Estimates, from a fitted model

# ML-estimated Debye θ [K]; ML-estimated mean atomic volume [Å³]; ML-estimated enthalpy of formation from the elements [eV/at.]
AgCu4Eu = 253 16.2 -0.15
Ce8Co18N11 = 385 12.2 -0.77
RuPd2Te2 = 209 18.9 -0.34
Ag9GaSe6SnTe2 = 155 24 -0.25
Hf0.52Ta0.48 = 152 20 -0.04
H6RuO2 = 354 8.1 -0.61
InY3 = 228 29 -0.42
Mn2LiNaGe4O12 = 465 11.5 -2.03
MoZrSm2 = 181 26 -0.04
HfAu0.88Al1.12 = 277 17.8 -0.62
SnCo2C = 390 12.1 0.03
RbGe2Br9 = 121 35 -0.96
Nb3Ru [P4/mmm] = 384 16.7 -0.22
Ru2PdFe3Hf2C = 339 13.6 -0.46
Be3Y2Ge4 = 419 16.2 -0.55
Al11Sc = 474 17.4 -0.19
Ga2YC2 = 501 13.7 -0.34
Ba2CuTe0.22W0.78O6 = 342 13.5 -2.45
PbPd2Ce = 165 21 -0.74
Ta3Cd4Ag3Ge2 = 248 18.1 -0.03
Ir0.58Rh0.306Ga0.054Se2 = 246 19.1 -0.46
Sr3Eu2GaNi4P7 = 300 20 -1.02
Pd3Cd2 = 255 16.3 -0.41
Sn2ZnCdAs4 = 253 26 -0.19